{"formula": "K2CuAs2", "sg": "P21/c, no. 14", "xc": "ML-r²SCAN+rVV10 and r²SCAN", "intensity of the strongest IR band [km/mol]": 71}
{"formula": "Be3N2", "sg": "Ia-3", "xc": "ML-DFT-r2SCAN", "intensity of the strongest IR band [km/mol]": 2444}
{"formula": "Cs3Al4CdSnAs7", "sg": "P-1", "xc": "ML-r²SCAN+rVV10 and r²SCAN", "intensity of the strongest IR band [km/mol]": 810}
{"formula": "Rb2HfGeO5", "sg": "Cmcm, no. 63", "xc": "ML-DFT-r2SCAN", "intensity of the strongest IR band [km/mol]": 1253}
{"formula": "Y2CdSe4", "sg": "Fd-3m, no. 227", "xc": "ML-r²SCAN+rVV10 and r²SCAN", "intensity of the strongest IR band [km/mol]": 1316}
{"formula": "Sc2Hf3Co3Cu2Sn2Sb3", "sg": "Imm2, no. 44", "xc": "ML-DFT-r2SCAN", "intensity of the strongest IR band [km/mol]": 1029}
{"formula": "LiSiCoO4", "sg": "I-4", "xc": "ML-DFT-r2SCAN", "intensity of the strongest IR band [km/mol]": 1950}
{"formula": "BaSrTe2O8", "sg": "I-4m2, no. 119", "xc": "ML-DFT-r2SCAN", "intensity of the strongest IR band [km/mol]": 1433}
{"formula": "MgFe2Se2S2", "sg": "Cm, no. 8", "xc": "ML-DFT-r2SCAN", "intensity of the strongest IR band [km/mol]": 417}
{"formula": "MgV5O12", "sg": "P1, no. 1", "xc": "ML-r²SCAN+U and HSE06", "intensity of the strongest IR band [km/mol]": 3778}
{"formula": "La5Mo2O12", "sg": "Pmn21, no. 31", "xc": "ML-r²SCAN+U and HSE06", "intensity of the strongest IR band [km/mol]": 2277}
{"formula": "CaP4", "sg": "P21/c", "xc": "ML-DFT-r2SCAN", "intensity of the strongest IR band [km/mol]": 192}